# Surrogate-model predictions (not simulated directly)

We ran ML-DFT (r2SCAN) on orthorhombic PdSe [C222, No. 21] and found that its ωp is 1.29 eV. When tetragonal AlGe10MgMnNiY4 [P4/mmm, No. 123] is calculated with ML-DFT (r2SCAN), the ωp is 3.68 eV. When triclinic Ga3Pt2Rh2 [P-1, No. 2] is calculated with ML-DFT (r2SCAN), the ωp is 4.42 eV. When tetragonal AuCa2Cu3Ga4 [P-4m2, No. 115] is calculated with ML-DFT (r2SCAN), the ωp is 5.89 eV. We ran ML-DFT (r2SCAN) on monoclinic Fe2Ge2Sr [P21/m, No. 11] and found that its ωp is 1.95 eV. When Ca2PdRu3Sb4 [P-4m2] is calculated with ML-DFT (r2SCAN), the ωp is 3.29 eV. When monoclinic Au6Ba2PSn [C2/m, No. 12] is calculated with ML-DFT (r2SCAN), the ωp is 3.46 eV. When Gd4Au2In5 [P2/m] is calculated with ML-DFT (r2SCAN), the ωp is 3.44 eV. We ran ML-DFT (r2SCAN) on cubic FeRuScTa [F-43m, No. 216] and found that its ωp is 3.15 eV. We ran ML-r2SCAN+rVV10 on orthorhombic CaCuSrTe3 [Cmcm, No. 63] and found that its ωp is 1.98 eV. When Mg5Cu2Zn5 [C2/m] is calculated with ML-DFT (r2SCAN), the ωp is 6.57 eV. We ran ML-r2SCAN, from the Fermi surface on MnNiSb2 [P-3m1] and found that its ⟨ωp⟩ is 5.01 eV. We ran ML-r2SCAN+rVV10 on InNdAs [P4/nmm] and found that its ωp is 4.17 eV. We ran ML-DFT (r2SCAN) on tetragonal NiSc2Zn [P4/mmm, No. 123] and found that its ωp is 5.06 eV. We ran ML-DFT (r2SCAN) on triclinic NbV2W6 [P-1, No. 2] and found that its ωp is 6.23 eV. We ran ML-DFT (r2SCAN) on Zn4Ru5P2 [Pbam] and found that its ωp is 3.10 eV.